Crystal  Symmetry  Method  Real dielectric function ε1(633 nm)
SnY3Te2  C2/m, No. 12  ML-r2SCAN+rVV10  6
Ga36Al3HfLa6Na2  I4/mmm, No. 139  ML-DFT-r2SCAN  -11
Sr3Mn3As3Ru4  Pnma, No. 62  ML-DFT-r2SCAN  4
InAgZnLa  F-43m, No. 216  ML-DFT-r2SCAN  -13
AuMgBa2  P-6m2, No. 187  ML-DFT-r2SCAN  -9
Sn5NS4  R-3m  ML-DFT-r2SCAN  15
CuRh3La2Si4  P-4m2, No. 115  ML-DFT-r2SCAN  -4
ZnCa2Ge2  C2/m, No. 12  ML-DFT-r2SCAN  15
Co3Si24B4Mo2Pd9  Pmmm, No. 47  ML-DFT-r2SCAN  11
Sn3PdY3  C2/m, No. 12  ML-DFT-r2SCAN  5
SnFe2Sc  Fm-3m, No. 225  ML-DFT-r2SCAN  -1
Ca3CuNi5  P-62m, No. 189  ML-DFT-r2SCAN  -4
Co3Si4P2Pt3  Cmcm, No. 63  ML-DFT-r2SCAN  7
Pt4Zn2Cu2LaDy2  Immm, No. 71  ML-DFT-r2SCAN  -4
Al3Cu2IrHf3  P-62m, No. 189  ML-DFT-r2SCAN  2
ZnAu3Cu12  P4/mmm, No. 123  ML-DFT-r2SCAN  -12